Values estimated by a neural network for materials that may not exist (not calculations).

compound	symmetry	system	functional	HSE06 adsorption energy of CH3 [eV]
Sr2Rh5O9	P4/mmm	(001) surface	an ML model of the study of adsorption in HSE06 (starting from r2SCAN's structures)	0.40